Machine-learning estimates for real and hypothetical materials (not first-principles results)

Calculations on a-B2O3-SiO2-TeO2 (31.7 mol% SiO2 and 30.3 mol% TeO2, balance B2O3) with ML-DFT (r2SCAN) (remark: a learned potential made the glass) yield a zero-frequency dielectric constant of 6.3.
Calculations on amorphous Si55Hf38Al7 oxide with ML-DFT (r2SCAN) (remark: a learned potential made the glass) yield a zero-frequency dielectric constant of 8.